{"formula": "monoclinic Sr2SiO4 (strontium orthosilicate)", "sg": "P21/c, monoclinic", "case": "interstitial hydrogen atom", "xc": "ML-r2SCAN, against HSE06's band edges", "trap depth of the deepest defect level, relative to the nearest band edge [eV]": 2.20}
{"formula": "wurtzite-stannite copper zinc silicon selenide", "case": "interstitial europium atom", "xc": "ML-r2SCAN, against HSE06's band edges", "trap depth of the deepest defect level, relative to the nearest band edge [eV]": 0.56}
{"formula": "tetragonal Bi2OSe2", "sg": "P4/nmm, tetragonal", "case": "arsenic at the selenium position", "xc": "ML-r2SCAN+rVV10, against HSE06's band edges", "trap depth of the deepest defect level, relative to the nearest band edge [eV]": 0.328}
{"formula": "monoclinic Cs3TbAs2S8", "sg": "C2/c, monoclinic", "case": "interstitial hydrogen atom", "xc": "ML-r2SCAN+rVV10, against HSE06's band edges", "remark": "4f levels left out", "trap depth of the deepest defect level, relative to the nearest band edge [eV]": 1.28}
{"formula": "monoclinic CdZn2S3", "sg": "Cc, monoclinic", "case": "copper at the zinc position", "xc": "ML-r2SCAN+rVV10, against HSE06's band edges", "trap depth of the deepest defect level, relative to the nearest band edge [eV]": 1.28}
{"formula": "monoclinic ZrTa2O7", "sg": "C2/c, monoclinic", "case": "interstitial hydrogen atom", "xc": "ML-r2SCAN, against HSE06's band edges", "trap depth of the deepest defect level, relative to the nearest band edge [eV]": 0.55}
{"formula": "rhombohedral Y3InO6", "sg": "R-3, rhombohedral", "case": "interstitial boron atom", "xc": "ML-r2SCAN, against HSE06's band edges", "trap depth of the deepest defect level, relative to the nearest band edge [eV]": 1.70}
{"formula": "monoclinic Si2SnTe4Se2", "sg": "C2/c, monoclinic", "case": "lead at the tellurium position", "xc": "ML-r2SCAN+rVV10, against HSE06's band edges", "trap depth of the deepest defect level, relative to the nearest band edge [eV]": 0.360}
{"formula": "monoclinic ZrSi2O6", "sg": "C2/c, monoclinic", "case": "interstitial oxygen", "xc": "ML-r2SCAN, against HSE06's band edges", "trap depth of the deepest defect level, relative to the nearest band edge [eV]": 2.95}
{"formula": "RbNaLiScO3", "sg": "Cc", "case": "Na vacancy", "xc": "ML-r2SCAN, against HSE06's band edges", "trap depth of the deepest defect level, relative to the nearest band edge [eV]": 1.35}
{"formula": "triclinic Ba2V2O7 (barium pyrovanadate)", "sg": "P-1, triclinic", "case": "ruthenium at the vanadium position", "xc": "ML-r2SCAN, against HSE06's band edges", "trap depth of the deepest defect level, relative to the nearest band edge [eV]": 2.17}
{"formula": "Sr3Al3SbSi2O14", "sg": "P321", "case": "interstitial Mg", "xc": "ML-r2SCAN, against HSE06's band edges", "trap depth of the deepest defect level, relative to the nearest band edge [eV]": 1.78}
{"formula": "monoclinic Cu2CdGeTe2Se2", "sg": "C2, monoclinic", "case": "interstitial hydrogen atom", "xc": "ML-r2SCAN+rVV10, against HSE06's band edges", "trap depth of the deepest defect level, relative to the nearest band edge [eV]": 0.211}
{"formula": "cubic Cs2NaYBr6", "sg": "Fm-3m, cubic", "case": "interstitial hydrogen atom", "xc": "ML-r2SCAN+rVV10, against HSE06's band edges", "trap depth of the deepest defect level, relative to the nearest band edge [eV]": 2.52}
{"formula": "rhombohedral Sb2Se3 (antimony selenide)", "sg": "R-3m, rhombohedral", "case": "interstitial hydrogen atom", "xc": "ML-r2SCAN+rVV10, against HSE06's band edges", "trap depth of the deepest defect level, relative to the nearest band edge [eV]": 0.111}
{"formula": "orthorhombic Ba2LaZr3AsO8", "sg": "Pmma, orthorhombic", "case": "interstitial hydrogen atom", "xc": "ML-r2SCAN, against HSE06's band edges", "trap depth of the deepest defect level, relative to the nearest band edge [eV]": 0.397}
{"formula": "rhombohedral Li2Ba2MgSn2Te6", "sg": "R-3m, rhombohedral", "case": "interstitial boron atom", "xc": "ML-r2SCAN, against HSE06's band edges", "trap depth of the deepest defect level, relative to the nearest band edge [eV]": 0.55}
{"formula": "Ca3Al3SbSi2O14", "sg": "P321", "case": "interstitial Zn", "xc": "ML-r2SCAN, against HSE06's band edges", "trap depth of the deepest defect level, relative to the nearest band edge [eV]": 1.86}
{"formula": "tetragonal Bi2OS2", "sg": "P4/nmm, tetragonal", "case": "interstitial sodium atom", "xc": "ML-r2SCAN+rVV10, against HSE06's band edges", "trap depth of the deepest defect level, relative to the nearest band edge [eV]": 0.118}
{"formula": "cubic Mg3CdSe4", "sg": "P-43m, cubic", "case": "sodium at the cadmium position", "xc": "ML-r2SCAN+rVV10, against HSE06's band edges", "trap depth of the deepest defect level, relative to the nearest band edge [eV]": 0.83}
{"formula": "BaSn5O11", "sg": "P21/c", "case": "Zn on Sn's site", "xc": "ML-r2SCAN, against HSE06's band edges", "trap depth of the deepest defect level, relative to the nearest band edge [eV]": 1.65}
{"formula": "tetragonal Al2CTe", "sg": "I-42d, tetragonal", "case": "interstitial cobalt atom", "xc": "ML-r2SCAN, against HSE06's band edges", "trap depth of the deepest defect level, relative to the nearest band edge [eV]": 0.398}
{"formula": "monoclinic Ba2ZnO3", "sg": "C2/c, monoclinic", "case": "interstitial hydrogen atom", "xc": "ML-r2SCAN, against HSE06's band edges", "trap depth of the deepest defect level, relative to the nearest band edge [eV]": 1.50}
{"formula": "hexagonal GaN (gallium nitride)", "sg": "P63mc, hexagonal", "case": "interstitial boron atom", "xc": "ML-r2SCAN, against HSE06's band edges", "trap depth of the deepest defect level, relative to the nearest band edge [eV]": 1.17}